Machine-learning estimates, not calculations

Crystal, Functional, Remark, Result
hexagonal Tc(10-10)/tetragonal Fe2B(101) stack, estimated r2SCAN+rVV10, -, work per unit area to separate the interface into two free surfaces 4.4 J m⁻²
orthorhombic YGe3(010)/trigonal AgScSe2(10-12) stack, estimated r2SCAN+rVV10, this method failed a lab check: work of separation, work per unit area to separate the interface into two free surfaces 1.6 J m⁻²
cubic YZn(110)/SiO2(001) (I-42d) stack, estimated r2SCAN+rVV10, this method failed a lab check: work of separation, work per unit area to separate the interface into two free surfaces 2.7 J m⁻²
tetragonal Ba2CaWO6(101)/trigonal SnSe2(0001) stack, estimated r2SCAN+rVV10, -, work per unit area to separate the interface into two free surfaces 0.5 J m⁻²
anti-ThCr2Si2-type Gd2BiO2(001)/cubic Ir(110) stack, estimated r2SCAN+rVV10, -, work per unit area to separate the interface into two free surfaces 3.9 J m⁻²
tetragonal AuI(001)/orthorhombic Ba2ZnAs2(010) stack, estimated r2SCAN+rVV10, -, work per unit area to separate the interface into two free surfaces 0.4 J m⁻²
cubic YZn(110)/orthorhombic Ir2Si(100) stack, estimated r2SCAN+rVV10, -, work per unit area to separate the interface into two free surfaces 4.3 J m⁻²
Na(110)/tungsten carbide-type MoC(10−10) stack, estimated r2SCAN+rVV10, "this method has passed no lab check, and failed one on pairs that react", reversible work per unit area to separate the interface into two free surfaces 1.8 J m⁻²
B2 TbZn(110)/cubic C(110) stack, estimated r2SCAN+rVV10, this method failed a lab check: work of separation, work per unit area to separate the interface into two free surfaces 4 J m⁻²
Pmmn Cu3Al(100) on R-3 MgTiO3(0001), estimated r2SCAN+rVV10, this method failed a lab check: work of separation, work per unit area to separate the interface into two free surfaces 0.9 J m⁻²
I4/mmm Th2N2Te(103) on Fm-3m Cs2GeF6(110), estimated r2SCAN+rVV10, -, work per unit area to separate the interface into two free surfaces 0.6 J m⁻²
CsCl-type TbMg(100)/tetragonal Zr5Te4(110) stack, estimated r2SCAN+rVV10, -, work per unit area to separate the interface into two free surfaces 1.8 J m⁻²